Properties predicted by machine learning for known or invented materials (not calculations).

When Al$_{0.38}$Mo$_{0.34}$W$_{0.2}$Ni$_{0.08}$ glass is calculated with ML-r²SCAN (remark: a learned potential made the glass), the formation energy is 0.04 eV/atom.